formula  space group  case  method  result
Nb3WOs  R-3m, #166  (01-12) slab  ML-RPBE  adsorption energy of CO calculated with the RPBE functional -2.13 eV
MnScAl14  P2/m, #10  (001) slab  ML-RPBE  H adsorption energy (RPBE) 0.13 eV
InCo3Ir15Rh  Pm, #6  (10-1) slab  ML-r2SCAN  meta-GGA (r2SCAN) adsorption energy for *S -2.40 eV
Hf3C2  R-3m, #166  (11-23) slab  an ML model of the study of adsorption in HSE06 (starting from r²SCAN's structures)  ΔE_Cl* (HSE06) -3.04 eV